Surrogate-model predictions

estimated r2SCAN+rVV10 gives Pnma Pt2Ge3(100) on Fm-3m SrF2(111) (remark: this method failed a lab check: work of separation) a work of separation of 0.4 J/m².

estimated r2SCAN+rVV10 gives a Pt (001) coating on anti-anatase-type Mo2N (001) (remark: this method has passed no lab check, and failed one on pairs that react) a work of separation of 4.2 J/m².

estimated r2SCAN+rVV10 gives TaAs2 (10-1) deposited on YbPd (110) a work of separation of 1.9 J/m².

estimated r2SCAN+rVV10 gives P63/mmc Tb(10-10) on P2/c YTaO4(001) (remark: this method failed a lab check: work of separation) a work of separation of 1.6 J/m².

estimated r2SCAN+rVV10 gives an AgMg (110) coating on γ-LiAlO2-type LiAlO2 (100) (remark: this method failed a lab check: a work of adhesion's change between two substrates) a work of separation of 0.5 J/m².

estimated r2SCAN+rVV10 predicts that VIr3 (100) deposited on Bi2TeO5 (100) (remark: this method failed a lab check: work of separation) has a work of separation of 2.4 J/m².

estimated r2SCAN+rVV10 predicts that MoP (0001) deposited on Pb2O3 (100) (remark: this method failed a lab check: work of separation) has a work of separation of 3.4 J/m².

estimated r2SCAN+rVV10 predicts that Ti2GaC (10-10) deposited on PbSe (110) (remark: this method failed a lab check: work of separation) has a work of separation of 1.2 J/m².

estimated r2SCAN+rVV10 gives WSi2 (101) deposited on RbErS2 (10-14) (remark: this method failed a lab check: work of separation) a work of separation of 0.8 J/m².

estimated r2SCAN+rVV10 gives RbNdS2 (10-14) deposited on CsAu (110) a work of separation of 0.4 J/m².

estimated r2SCAN+rVV10 predicts that Tc (0001) deposited on CdAs2 (110) (remark: this method failed a lab check: work of separation) has a work of separation of 2.5 J/m².

estimated r2SCAN+rVV10 predicts that Cu (100) deposited on KLuS2 (0001) (remark: this method failed a lab check: work of separation) has a work of separation of 0.4 J/m².

estimated r2SCAN+rVV10 predicts that FeB (110) deposited on tetragonal BaTiO3 (100) (remark: this method failed a lab check: work of separation) has a work of separation of 1.5 J/m².

estimated r2SCAN+rVV10 predicts that V5Si3 (101) deposited on Zn (0001) has a work of separation of 2.8 J/m².

estimated r2SCAN+rVV10 gives MoP (0001) deposited on Ni2Si (101) a work of separation of 4.8 J/m².

estimated r2SCAN+rVV10 predicts that an Al3Sc (111) coating on lithium niobate-type LiTaO3 (11−20) (remark: this method failed a lab check: a work of adhesion's change between two substrates) has a work of separation of 1.5 J/m².

estimated r2SCAN+rVV10 gives CuAu3 (110) deposited on NbB2 (0001) a work of separation of 3.9 J/m².

estimated r2SCAN+rVV10 predicts that LiF (100) deposited on NdSF (001) has a work of separation of 0.3 J/m².

estimated r2SCAN+rVV10 predicts that CsPbF3 (100) deposited on AlAsO4 (10-12) has a work of separation of 1.2 J/m².

estimated r2SCAN+rVV10 predicts that NdZn (100) deposited on tetragonal MoO2 (100) has a work of separation of 2.9 J/m².

estimated r2SCAN+rVV10 gives R-3m Sb(0001) on P42/m La2Pd2O5(100) (remark: this method failed a lab check: work of separation) a work of separation of 0.6 J/m².

estimated r2SCAN+rVV10 predicts that NbAs2 (001) deposited on CuBr (110) (remark: this method failed a lab check: work of separation) has a work of separation of 1.4 J/m².

estimated r2SCAN+rVV10 gives TiO2 (110) [P4_2/mnm] deposited on ZnCl2 (010) a work of separation of 0.7 J/m².

estimated r2SCAN+rVV10 gives W5Si3 (101) deposited on Ta2C (0001) a work of separation of 5.1 J/m².

estimated r2SCAN+rVV10 gives ZnSnP2 (100) deposited on Cu2ZnSnS4 (100) a work of separation of 2 J/m².

estimated r2SCAN+rVV10 gives SnTe (100) deposited on BaAgP (10-10) a work of separation of 0.9 J/m².

estimated r2SCAN+rVV10 gives TiB2 (10-11) deposited on BaBr2 (001) (remark: this method failed a lab check: work of separation) a work of separation of 0.7 J/m².

estimated r2SCAN+rVV10 gives Ge2As2Te5 (0001) deposited on BaCu2Se2 (101) a work of separation of 0.4 J/m².

estimated r2SCAN+rVV10 gives TiAl3 (001) deposited on NaMgF3 (101) (remark: this method failed a lab check: work of separation) a work of separation of 1 J/m².

estimated r2SCAN+rVV10 gives A15 W (100) deposited on Zn (0001) a work of separation of 3.5 J/m².

estimated r2SCAN+rVV10 predicts that Y2C (10-14) deposited on Ni3Se2 (10-11) has a work of separation of 2.2 J/m².

estimated r2SCAN+rVV10 gives TiSi (001) deposited on Cr3C2 (101) a work of separation of 3.7 J/m².